A fitted model's guesses for possibly hypothetical materials (not simulated directly):

Calculations on Ag2MgSnTeSe3 (space group Cm) with ML-r²SCAN+rVV10 (remark: without LO-TO splitting) yield a maximum zone-center phonon frequency (no LO-TO splitting) of 276 cm-1.

With ML-r2SCAN meta-GGA, we obtain for TaReSi4 (space group P6_422) (remark: without LO-TO splitting) a maximum zone-center phonon frequency (no LO-TO splitting) of 441 cm-1.

Calculations on La2WO6 (space group I41/acd) with ML-r2SCAN meta-GGA (remark: without LO-TO splitting) yield a maximum zone-center phonon frequency (no LO-TO splitting) of 907 cm-1.

With ML-r2SCAN meta-GGA, we obtain for NaSbS2 (space group R3) (remark: without LO-TO splitting) a maximum zone-center phonon frequency (no LO-TO splitting) of 328 cm-1.

Calculations on Mn3Ga (space group P6_3/mmc) with ML-r2SCAN meta-GGA (remark: without LO-TO splitting) yield a maximum zone-center phonon frequency (no LO-TO splitting) of 248 cm-1.

With ML-r2SCAN meta-GGA, we obtain for LaCu2Zn10 (space group Fddd) (remark: without LO-TO splitting) a maximum zone-center phonon frequency (no LO-TO splitting) of 237 cm-1.

With ML-r²SCAN+rVV10, we obtain for AlBP2S6 (space group P2_1) (remark: without LO-TO splitting) a maximum zone-center phonon frequency (no LO-TO splitting) of 807 cm-1.

With ML-r2SCAN meta-GGA, we obtain for Ag2MgCl4 (space group Pbam) (remark: without LO-TO splitting) a maximum zone-center phonon frequency (no LO-TO splitting) of 300 cm-1.

Calculations on KGaI4 (space group Pnma) with ML-r2SCAN meta-GGA (remark: without LO-TO splitting) yield a maximum zone-center phonon frequency (no LO-TO splitting) of 235 cm-1.

Calculations on Y2Cr2S3O6 (space group Pnma) with ML-r2SCAN meta-GGA (remark: without LO-TO splitting) yield a maximum zone-center phonon frequency (no LO-TO splitting) of 877 cm-1.

Calculations on TlSnF6 (space group R-3) with ML-r2SCAN meta-GGA (remark: without LO-TO splitting) yield a maximum zone-center phonon frequency (no LO-TO splitting) of 574 cm-1.

With ML-r²SCAN+U+rVV10, we obtain for Ge2O3 (space group P2_1/c) (remark: without LO-TO splitting) a maximum zone-center phonon frequency (no LO-TO splitting) of 834 cm-1.

With ML-r2SCAN meta-GGA, we obtain for ZnMo2 (space group Fd-3m) (remark: without LO-TO splitting) a maximum zone-center phonon frequency (no LO-TO splitting) of 294 cm-1.

With ML-r²SCAN+U, we obtain for ZnFeGaO4 (space group Imma) (remark: without LO-TO splitting) a maximum zone-center phonon frequency (no LO-TO splitting) of 677 cm-1.

With ML-r2SCAN meta-GGA, we obtain for BaRh2O6 (space group P-31m) (remark: without LO-TO splitting) a maximum zone-center phonon frequency (no LO-TO splitting) of 636 cm-1.

Calculations on Mg6CdZnO8 (space group P4/mmm) with ML-r2SCAN meta-GGA (remark: without LO-TO splitting) yield a maximum zone-center phonon frequency (no LO-TO splitting) of 616 cm-1.

With ML-r2SCAN meta-GGA, we obtain for CuCd3O(PO4)2 (space group C2/m) (remark: without LO-TO splitting) a maximum zone-center phonon frequency (no LO-TO splitting) of 1116 cm-1.

With ML-r2SCAN meta-GGA, we obtain for BaCaSn2P4 (space group I-4) (remark: without LO-TO splitting) a maximum zone-center phonon frequency (no LO-TO splitting) of 344 cm-1.

With ML-r2SCAN meta-GGA, we obtain for BeGe2O5 (space group Pnnm) (remark: without LO-TO splitting) a maximum zone-center phonon frequency (no LO-TO splitting) of 1002 cm-1.

Calculations on Pd5B3 (space group I4/mcm) with ML-r2SCAN meta-GGA (remark: without LO-TO splitting) yield a maximum zone-center phonon frequency (no LO-TO splitting) of 649 cm-1.

With ML-r2SCAN meta-GGA, we obtain for ordered Zr0.5Ti0.5Se2 (space group P2/m) (remark: without LO-TO splitting) a maximum zone-center phonon frequency (no LO-TO splitting) of 274 cm-1.

With ML-r2SCAN meta-GGA, we obtain for Rb2LiHoF6 (space group I4/m) (remark: without LO-TO splitting) a maximum zone-center phonon frequency (no LO-TO splitting) of 499 cm-1.

With ML-r²SCAN+rVV10, we obtain for SrB2O4 (space group C2/c) (remark: without LO-TO splitting) a maximum zone-center phonon frequency (no LO-TO splitting) of 1408 cm-1.

With ML-r2SCAN meta-GGA, we obtain for Cs2Na14Pb3O14 (space group P-6) (remark: without LO-TO splitting) a maximum zone-center phonon frequency (no LO-TO splitting) of 547 cm-1.

With ML-r2SCAN meta-GGA, we obtain for Mg2Hf5O12 (space group P-1) (remark: without LO-TO splitting) a maximum zone-center phonon frequency (no LO-TO splitting) of 772 cm-1.

Calculations on Sr2YInTe5 (space group Cmc2_1) with ML-r²SCAN+rVV10 (remark: without LO-TO splitting) yield a maximum zone-center phonon frequency (no LO-TO splitting) of 211 cm-1.

Calculations on Hf2GeO6 (space group P-1) with ML-r2SCAN meta-GGA (remark: without LO-TO splitting) yield a maximum zone-center phonon frequency (no LO-TO splitting) of 860 cm-1.

Calculations on BaLi12Ge2S12 (space group Cmcm) with ML-r2SCAN meta-GGA (remark: without LO-TO splitting) yield a maximum zone-center phonon frequency (no LO-TO splitting) of 497 cm-1.

Calculations on ScNi3 (space group Pm-3m) with ML-r2SCAN meta-GGA (remark: without LO-TO splitting) yield a maximum zone-center phonon frequency (no LO-TO splitting) of 267 cm-1.

With ML-r2SCAN meta-GGA, we obtain for RuAl2 (space group Pnma) (remark: without LO-TO splitting) a maximum zone-center phonon frequency (no LO-TO splitting) of 445 cm-1.

With ML-r²SCAN+U, we obtain for FeGaIrO6 (space group P-31c) (remark: without LO-TO splitting) a maximum zone-center phonon frequency (no LO-TO splitting) of 714 cm-1.

Calculations on Zr6Co5Cu (space group P6_3/mmc) with ML-r2SCAN meta-GGA (remark: without LO-TO splitting) yield a maximum zone-center phonon frequency (no LO-TO splitting) of 253 cm-1.